* YRhAuB2 [I-4m2]: ML-r2SCAN ratio of absorption cross-section to particle volume for a small sphere suspended in water at wavelengths of 700 to 1350 nm 6.03 μm²/μm³
* NaTa3O8 [Ibam], at 300 K: ML-r2SCAN lattice component of thermal diffusivity 1.11 mm²/s